Surrogate-model predictions for real and hypothetical materials (not calculations):

ML-r²SCAN+rVV10 run on non-crystalline Al0.66B0.34Ox (remark: a learned potential made the glass) finished: Young's modulus = 119 GPa
ML-r²SCAN+rVV10 run on non-crystalline silicon aluminum boron oxynitride (Si0.68Al0.28B0.04O1.205N0.423) (remark: a learned potential made the glass) finished: Young's modulus = 122 GPa
ML-r²SCAN+rVV10 run on non-crystalline Se0.96P0.04 (remark: a learned potential made the glass) finished: Young's modulus = 11.5 GPa
ML-r²SCAN+rVV10 run on amorphous Si71Al23P6 oxide (remark: a learned potential made the glass) finished: Young's modulus = 72 GPa
ML-r²SCAN+rVV10 run on non-crystalline lanthanum oxynitride (LaO0.557N0.628) (remark: a learned potential made the glass) finished: Young's modulus = 62 GPa
ML-r²SCAN+rVV10 run on amorphous Ti42B35Nb23 oxide (remark: a learned potential made the glass) finished: Young's modulus = 79 GPa
ML-r²SCAN run on a-Ni0.89W0.06Sr0.05 (remark: a learned potential made the glass; the modulus is about 15% above a fully relaxed glass's) finished: Young's modulus = 114 GPa
ML-r²SCAN+rVV10 run on amorphous As29Ge8Se63 (remark: a learned potential made the glass) finished: Young's modulus = 14.4 GPa
ML-r²SCAN+rVV10 run on non-crystalline B0.38Ge0.31Se0.31 (remark: a learned potential made the glass) finished: Young's modulus = 67 GPa
ML-r²SCAN run on amorphous W65Al20Ni15 (remark: a learned potential made the glass; the modulus is about 15% above a fully relaxed glass's) finished: Young's modulus = 199 GPa
ML-r²SCAN run on a-Zr0.73Co0.18P0.09 (remark: a learned potential made the glass; the modulus is about 15% above a fully relaxed glass's) finished: Young's modulus = 86 GPa
ML-r²SCAN run on non-crystalline Co0.49B0.42Zr0.09 (remark: a learned potential made the glass; the modulus is about 15% above a fully relaxed glass's) finished: Young's modulus = 218 GPa
ML-r²SCAN+rVV10 run on non-crystalline tellurium titanium oxynitride (Te0.81Ti0.19O1.714N0.19) (remark: a learned potential made the glass) finished: Young's modulus = 50.3 GPa
ML-r²SCAN+rVV10 run on non-crystalline La0.56Zr0.44O1.72 (remark: a learned potential made the glass) finished: Young's modulus = 99 GPa
ML-r²SCAN+rVV10 run on non-crystalline Te0.57Se0.3As0.13 (remark: a learned potential made the glass) finished: Young's modulus = 17.4 GPa
ML-r²SCAN+rVV10 run on non-crystalline Si0.82La0.13Sr0.05O1.89 (remark: a learned potential made the glass) finished: Young's modulus = 65 GPa
ML-r²SCAN+rVV10 run on non-crystalline Se0.4Ge0.34Te0.26 (remark: a learned potential made the glass) finished: Young's modulus = 19.3 GPa
ML-r²SCAN+rVV10 run on non-crystalline zirconium aluminum oxynitride (Zr0.5Al0.5O0.803N0.631) (remark: a learned potential made the glass) finished: Young's modulus = 158 GPa
ML-r²SCAN+rVV10 run on non-crystalline Se0.5Ba0.3As0.13Te0.07 (remark: a learned potential made the glass) finished: Young's modulus = 25.0 GPa
ML-r²SCAN+rVV10 run on non-crystalline In0.46Ga0.21Zn0.21W0.12O1.58 (remark: a learned potential made the glass) finished: Young's modulus = 96 GPa
ML-r²SCAN+rVV10 run on amorphous Hf41Si46Se13 (remark: a learned potential made the glass) finished: Young's modulus = 117 GPa
ML-r²SCAN+rVV10 run on non-crystalline Ge0.74W0.14S0.12 (remark: a learned potential made the glass) finished: Young's modulus = 82 GPa
ML-r²SCAN+rVV10 run on non-crystalline aluminum phosphorus silicon gallium oxynitride (Al0.42P0.3Si0.22Ga0.06O0.605N0.87) (remark: a learned potential made the glass) finished: Young's modulus = 180 GPa
ML-r²SCAN+rVV10 run on non-crystalline silicon calcium aluminum oxynitride (Si0.61Ca0.23Al0.16O0.307N0.922) (remark: a learned potential made the glass) finished: Young's modulus = 163 GPa
ML-r²SCAN+rVV10 run on amorphous Nb54Ta25La21 oxide (remark: a learned potential made the glass) finished: Young's modulus = 74 GPa
ML-r²SCAN+rVV10 run on non-crystalline Si0.52Zn0.39Al0.09O1.56 (remark: a learned potential made the glass) finished: Young's modulus = 73 GPa
ML-r²SCAN+rVV10 run on non-crystalline Nb0.73Ti0.2Si0.07O2.37 (remark: a learned potential made the glass) finished: Young's modulus = 73 GPa
ML-r²SCAN+rVV10 run on non-crystalline Se0.46P0.42Sn0.12 (remark: a learned potential made the glass) finished: Young's modulus = 21.0 GPa
ML-r²SCAN+rVV10 run on non-crystalline Na0.69Si0.25Ti0.06O0.96 (remark: a learned potential made the glass) finished: Young's modulus = 48.1 GPa
ML-r²SCAN+rVV10 run on non-crystalline lanthanum zinc yttrium oxynitride (La0.38Zn0.36Y0.26O1.061N0.173) (remark: a learned potential made the glass) finished: Young's modulus = 84 GPa
ML-r²SCAN+rVV10 run on non-crystalline Al0.31Lu0.28Hf0.23Zr0.18O1.7 (remark: a learned potential made the glass) finished: Young's modulus = 136 GPa
ML-r²SCAN+rVV10 run on amorphous Zn72Zr28 oxide (remark: a learned potential made the glass) finished: Young's modulus = 102 GPa